Values estimated by a neural network for materials that may not exist (not first-principles results)

| Formula | Symmetry | Case | Theory | Remark | Result |
|---|---|---|---|---|---|
| Nb₂Se(001) [C2/m]/Sr₃SiO₅(110) [P4/ncc] interface | - | - | ML-r2SCAN+rVV10 | this method failed a lab check | interface separation energy 0.96 J/m² |
| C₂₆H₃₂B₂N₂P₂ | #2 | v(P)⁰, P-rich conditions | ML-r2SCAN+rVV10 | - | defect formation energy 2.76 eV |
| AcS₂Bi | #123 | - | ML-r2SCAN+rVV10 | - | predicted band gap 0.00 eV |
| RhSi (110) | #221 | - | an ML model of the study of adsorption in HSE06+D4 (starting from r2SCAN's structures) | - | adsorption energy of oxygen from HSE06 with the D4 dispersion correction -0.06 eV |